compound & symmetry & functional & incompressibility [GPa] \\
\hline
SrCaMgO4 & P-1 & ML-r2SCAN+U & 97 \\